{"formula": "HoCuS2", "sg": "#62", "case": "scandium on the holmium site", "xc": "ML-r2SCAN with HSE06 band edges", "remark": "further charges may be stable; 4f levels left out", "(0/+) CTL above the VBM [eV]": 0.01}
{"formula": "tin monoxide (001)/barium magnesium tungstate (100) heterointerface", "xc": "ML-r2SCAN+rVV10 with HSE06 band edges", "band offset VBM(SnO) − VBM(Ba2MgWO6) [eV]": 2.49}
{"formula": "CaLa2Al2O7(001)", "sg": "#139", "xc": "ML-r2SCAN meta-GGA", "ionization potential [eV]": 4.48}
{"formula": "ZnP2 (zinc diphosphide)", "sg": "#14", "case": "copper interstitial", "xc": "an ML model of the study of a defect (r2SCAN, against HSE06's band edges)", "remark": "further charges may be stable", "E_f(defect) at EF = (EV + EC)/2 for the most favorable chemical potentials [eV]": 1.38}
{"formula": "LaMg3P2N", "sg": "#148", "xc": "ML-r2SCAN+rVV10", "bulk modulus B0 [GPa]": 78}
{"formula": "VMnSb2", "sg": "#65", "xc": "ML-DFT (PBEsol)", "bulk modulus B0 [GPa]": 106}
{"formula": "CeAgTeS", "sg": "R-3m", "case": "(02-21) surface, from the bulk band edges", "xc": "ML-HSE06 hybrid DFT", "ionization potential [eV]": 5.34}
{"formula": "crystalline palladium/a-Al2O3 interface", "xc": "ML-r2SCAN meta-GGA", "remark": "a learned potential made the glass", "unrelaxed Wad [J/m^2]": 0.98}